According to ML-HSE06+SOC, the GaAs1−xPx (x = 0.5)/AlxGa1−xAs (x = 0.6875) heterojunction grown on GaAs(110) (remark: this method failed a lab check) has a band offset VBM(GaAs0.5P0.5) − VBM(Al0.6875Ga0.3125As) of 0.23 eV.
At the ML-r2SCAN level, the NbSi/HfO2 interface (remark: a learned potential made the glass; this method failed a lab check) shows an effective work function of the metal on the dielectric of 3.94 eV.